Machine-learning estimates (not first-principles results)

Within ML-r²SCAN with HSE06's shift, amorphous Al55B45 oxynitride with 35% N (remark: a learned potential made the glass; this method failed a lab check) is found to have a predicted Tauc band gap of 5.2 eV. Si0.51Al0.28Hf0.21O1.86 glass was studied in ML-r²SCAN with HSE06's shift (remark: a learned potential made the glass; this method failed a lab check), where its predicted Tauc band gap equals 6.2 eV. Hf0.6Al0.25Sc0.15OxNy glass (N/(N+O) = 0.49) was studied in ML-r²SCAN with HSE06's shift (remark: a learned potential made the glass; this method failed a lab check), where its predicted Tauc band gap equals 3.4 eV. Within ML-r²SCAN with HSE06's shift, amorphous Al36Cr30Si25Mg9 oxide (remark: a learned potential made the glass; this method failed a lab check) is found to have a predicted Tauc band gap of 4.1 eV.